Machine-learning estimates for possibly hypothetical materials (not calculations).

Er3FeSn3 (space group #12) by ML-r2SCAN meta-GGA -> ω_p 1.6 eV
Hf2NiHg3 (space group #99) by ML-r2SCAN meta-GGA -> ω_p 3.7 eV
Co2GeAs (space group Pmc21) by ML-r2SCAN meta-GGA -> ω_p 2.7 eV
Zr3Ni (space group #63) by ML-r²SCAN+rVV10 -> ω_p 2.6 eV
HfTa2Nb2Si2Ge4Mo4 (space group P4/mbm) by ML-r2SCAN meta-GGA -> ω_p 3.2 eV
Ti4Zn12In15Fe2 (space group #154) by ML-r2SCAN meta-GGA -> ω_p 2.6 eV
HoMn2Cu9 (space group P63/mmc) by ML-r2SCAN meta-GGA -> ω_p 3.7 eV
La3AlBa2In3 (space group #189) by ML-r2SCAN meta-GGA -> ω_p 1.7 eV
Ta4Ti3V2Co3 (space group #176) by ML-r2SCAN meta-GGA -> ω_p 2.1 eV
ZrRhAuZn (space group #99) by ML-r2SCAN meta-GGA -> ω_p 4.6 eV
PdCu2Sn4 (space group #166) by ML-r2SCAN meta-GGA -> ω_p 7.0 eV
UB3 (space group #194) by ML-r2SCAN meta-GGA -> ω_p 2.1 eV
Mg5AuCo2 (space group #160) by ML-r2SCAN meta-GGA -> ω_p 3.5 eV
Sc2NiPtC (space group P4/mmm) by ML-r2SCAN meta-GGA -> ω_p 4.1 eV
Al2Zn7Ga4Si (space group #166) by ML-r2SCAN meta-GGA -> ω_p 8.2 eV
Al3VIr20 (space group P-62m) by ML-r2SCAN meta-GGA -> ω_p 3.8 eV
Ca6Zn5Sn (space group #71) by ML-r2SCAN meta-GGA -> ω_p 4.5 eV
YHf3N4 (space group #65) by ML-r2SCAN meta-GGA -> ω_p 7.2 eV
BaNi4P2 (space group #136) by ML-r2SCAN meta-GGA -> ω_p 3.1 eV
Ba3Fe2GaO9 (space group #164) by ML-r²SCAN+U -> ω_p 1.7 eV
Ta3Ru8Sn5 (space group C2/m) by ML-r2SCAN meta-GGA -> ω_p 2.2 eV
Yb2InBi2 (space group P4/mbm) by ML-r2SCAN meta-GGA -> ω_p 2.4 eV
ZnPtAl2 (space group #4) by ML-r2SCAN meta-GGA -> ω_p 3.3 eV
La2CoN3 (space group #71) by ML-r2SCAN meta-GGA -> ω_p 2.0 eV
La8Nb10Al2SiB6 (space group #2) by ML-r2SCAN meta-GGA -> ω_p 1.9 eV
Ag6ZnSb (space group #123) by ML-r2SCAN meta-GGA -> ω_p 6.3 eV
Ca2S3Ti5 (space group #15) by ML-r2SCAN meta-GGA -> ω_p 1.7 eV
YPdPtAu (space group #47) by ML-r2SCAN meta-GGA -> ω_p 3.3 eV
MgAlCuSi3Pt4 (space group #186) by ML-r2SCAN meta-GGA -> ω_p 4.4 eV
Ca2Cu4NAs3 (space group P-4m2) by ML-r2SCAN meta-GGA -> ω_p 3.9 eV
Ba2Ca2As2P (space group I4/mmm) by ML-r²SCAN+rVV10 -> ω_p 2.1 eV
W2CrB2 (space group P4/mbm) by ML-r2SCAN meta-GGA -> ω_p 3.9 eV